# ML estimates for known or invented materials (not calculations)

compound & space group & method & remark & result \\
\hline
CoPt$_{2}$Sn$_{2}$ & Pmmn & ML-r2SCAN & - & energy width ΔE of the hyperbolic window 0.000 eV \\
Sr$_{2}$Pt$_{2}$Al$_{3}$ & C2/m & ML-r2SCAN & - & energy width ΔE of the hyperbolic window 0.000 eV \\
Y$_{12}$Co$_{6}$Pt & Im$\bar{3}$ & ML-r2SCAN & probably metallic, and in good metals electrons carry most of the heat & lower limit of lattice thermal conductivity 0.519 W/m-K \\
BiCrS$_{4}$ & P222$_{1}$ & ML-r²SCAN+U+rVV10 & - & Pugh's ratio B/G 1.66 \\